monoclinic Li₂Ho₂W₃TeO₁₆ in No. 3 by ML-r2SCAN (remark: 4f levels left out) => predicted band gap Eg 3.60 eV
tetragonal Y₄In₂N in No. 123 by ML-r2SCAN+rVV10 => predicted band gap Eg 0.00 eV
rhombohedral Zr₃Mo(VO₄)₆ in No. 146 by ML-r2SCAN+U => predicted band gap Eg 2.90 eV
monoclinic Tl₃PmSe₃ in No. 11 by ML-r2SCAN+rVV10 (remark: 4f levels left out) => predicted band gap Eg 1.17 eV
Na14LaHf7Br31Cl14 in Amm2 by ML-r2SCAN+rVV10 => predicted band gap Eg 3.59 eV
orthorhombic Na₃Pr₂Pu₂Bi₈ in No. 35 by ML-r2SCAN (remark: 4f levels left out) => predicted band gap Eg 0.00 eV
HfV2SeO10 in P21 by ML-r2SCAN+U => predicted band gap Eg 2.75 eV
trigonal ZnInSnSb₃ in No. 156 by ML-r2SCAN => predicted band gap Eg 0.00 eV